Machine-learning estimates (not calculations).

[ML-r²SCAN] SrPr2NiS5 [I4/mcm, No. 140], at 300 K: lattice contribution to thermal conductivity in the isotopically pure limit = 1.15 W/mK
[ML-r²SCAN] NaCaMgSiN3 [C2/m], at 300 K: lattice contribution to thermal conductivity in the isotopically pure limit = 5.0 W/mK